Estimates from a network trained on simulations for possibly hypothetical materials (not calculations).

Compound; Space group; Case; Functional; Remark; Result
AlZn2LiS4; I-42m; -; ML-r2SCAN+rVV10; -; m_h 1.06 m_e
SrCu2SiSe2S2; Cm; -; ML-r²SCAN; -; shear modulus G 21.9 GPa
Pb(111)–rock salt-structured KCl(001) interface; -; -; ML-r2SCAN+rVV10; this method failed a lab check; W_sep 0.23 J/m²
junction between Ga0.0625In0.9375P and GaAs (substrate: GaP(001)); -; -; ML-HSE06 + SOC; this method failed a lab check; ΔE_v (In0.9375Ga0.0625P relative to GaAs) -0.32 eV
Be16Ta3C10; P4/mmm; (001)-oriented surface; ML-r²SCAN; -; surface energy 1.55 J/m²
MoGaSr2O6; Fm-3m; -; ML-r²SCAN; -; bulk modulus K 183 GPa
HgC3NH4Cl2; P-1; -; ML-r2SCAN+rVV10; -; CBM effective mass 1.90 m_e
Han blue (BaCuSi4O10); -; (001)-oriented surface, from the bulk band edges; ML-r²SCAN; -; ionisation energy 3.87 eV
Zn3Zr2Ca; P4/mmm; -; ML-r²SCAN; -; shear modulus G 39.2 GPa
Sn(SO4)2 (tin(IV) sulfate); P-3; (0001)-oriented surface; ML-r²SCAN; -; surface energy 0.17 J/m²
GaPbCsF6; P312; (0001)-oriented surface; ML-r²SCAN; -; ionisation energy 5.85 eV
RbSb2Br7; P-1; -; ML-r2SCAN+rVV10; -; m_h 3.3 m_e
junction between SrZrO3 and PbTi0.25Zr0.75O3 (substrate: BiAl0.5Y0.5O3(001)); -; -; an ML model of a dielectric-dependent hybrid + SOC; this method failed a lab check; ΔE_c (PbZr0.75Ti0.25O3 relative to SrZrO3) -1.40 eV
Fr2LiPuBr3Cl3; P-1; -; ML-HSE; -; predicted energy gap 3.55 eV
CoAl(110)–Sr-terminated orthorhombic perovskite-structured SrHfO3(101) interface; -; -; ML-r2SCAN+rVV10 with HSE06 band edges; -; electron Schottky barrier 2.28 eV
Pd2NiCoMg2La2; P2_1/m; -; ML-r²SCAN; -; shear modulus G 24.3 GPa